Properties predicted by machine learning for known or invented materials (not first-principles results).

Q: What does ML-HSE06 give for LaVSe4 (space group Imm2)?
A: The predicted Eg is 0.87 eV.

Task: estimate the ML-r2SCAN result for Nb on Cd2SeTe(110).
Answer: interface energy 0.44 J m-2